Surrogate-model predictions

| Crystal | Symmetry | Case | Functional | Remark | Result |
|---|---|---|---|---|---|
| wurtzite GaN | P63mc | K on Ga's site next to interstitial N | ML-predicted HSE06 | - | binding energy (positive means attraction) for K_Ga (q = -2) + N_i (q = +1) -> (K_Ga-N_i) (q = -1) 1.72 eV |
| 2H-molybdenum(IV) sulfide | P6_3/mmc, No. 194 | Mg–O complex (MgMo–OS) | ML-predicted HSE06 | shallow levels aren't counted | (-2/-1) CTL above the VBM 0.63 eV |
| 4H-silicon carbide | P6_3mc, No. 186 | diffusion of interstitial W, q = +1 | estimated HSE06 | - | migration barrier 2.71 eV |
| monoclinic zirconium oxide | P2_1/c, No. 14 | complex formed by In incorporated on the Zr sublattice and vanadium at an interstitial site | ML-HSE06 | shallow levels aren't counted | (0/+1) CTL above the VBM 3.46 eV |
| diamond (carbon) | - | Sn–Zn complex (SnC–ZnC) | estimated HSE06 | shallow levels aren't counted | (-1/0) CTL above the VBM 4.51 eV |
| bcc tungsten | Im-3m, No. 229 | Cl–vacancy pair moving on the W sublattice | ML-estimated r2SCAN | - | migration barrier 1.75 eV |
| bixbyite indium sesquioxide | - | S–Y complex (SO–YIn) | ML-predicted HSE06 | - | binding energy (positive means attraction) for neutral defects -0.21 eV |
| CuAu-I ordered InGaAs2 | P-4m2, No. 115 | Zr–K complex (Zr_In–K_i), an ordered alloy | surrogate HSE06 | - | binding energy (positive means attraction) for Fermi energy at the conduction band edge -0.27 eV |